NdAsO3 -> ML-estimated thermal conductivity: 2.82 W/m·K
Ni5P2O10 (P-1, triclinic) -> ML-estimated thermal conductivity: 3.97 W/m·K